Output of a DFT surrogate for possibly hypothetical materials:

We ran ML-r2SCAN on the (11-1) surface of Zr5Te2 (space group C2/c) and found that its work function is 3.46 eV.
When LaP12Pt4 (space group #204) is calculated with ML-r2SCAN, the estimated band gap is 0.00 eV.
When the Ti_C defect in C8H7N3O2 (space group #2) is calculated with ML-r²SCAN with HSE06 band edges (remark: further charges may be stable), the transition level above valence band (+1/0) is 1.41 eV.
We ran ML-r²SCAN+rVV10 with HSE06 band edges on the InSe(0001) [P63/mmc]/NaInS2(10-14) [R-3m] heterointerface and found that its valence offset (film less substrate) is 0.32 eV.
We ran ML-r²SCAN+U, with HSE06's ε∞ on FePaAsO5 (space group C2/c) and found that its static dielectric constant is 15.3.
When Cr(110) on Ca-ended CaSnO3(010) (orthorhombic perovskite structure) is calculated with ML-r²SCAN+rVV10 (remark: this method failed a lab check), the work of separation is 1.43 J/m².
We ran ML-r2SCAN on a dilute Se impurity in vanadium metal (space group #213) and found that its heat of solution from its element is -1.36 eV.
We ran ML-HSE06 + spin-orbit coupling on In0.1875Ga0.8125N/In0.0625Al0.9375N grown on Al0.1875Ga0.8125N(0001) (remark: this method failed a lab check) and found that its electron barrier from the first layer into the second is 1.53 eV.
When CoAl(110) bonded to cubic perovskite-structured KTaO3(110) is calculated with ML-r²SCAN+rVV10 with HSE06 band edges, the electron barrier is -0.30 eV.
When non-crystalline Co-B-Ni (27 at.% B and 5 at.% Ni, balance Co) is calculated with ML-r2SCAN (remark: a learned potential made the glass), the density is 8.19 g/cm³.
We ran ML-r2SCAN on Mn3Zr deposited on amorphous SiO2 (remark: a learned potential made the glass) and found that its unrelaxed work of separation is 2.26 J/m².
We ran ML-r2SCAN on Ba3O12Sb2SrY2 (space group #146) and found that its shear modulus is 76 GPa.
We ran ML-r²SCAN+rVV10 on Ag3LiSr4 (space group #25) and found that its shear modulus is 11.5 GPa.
When Br vacancy in RbZn2(BO3)Br2 (space group R32) is calculated with ML-HSE06 (remark: further charges may be stable), the transition level above valence band (0/-1) is 4.39 eV.
We ran ML-r²SCAN+U on the Bi2Fe2O5 (101) surface (space group #64) (from the bulk band edges) and found that its ionization energy is 4.30 eV.
When the V_Au^{0} defect in AuBPd3 (space group #38) (Au-rich limit) is calculated with ML-r2SCAN, the formation energy is 1.09 eV.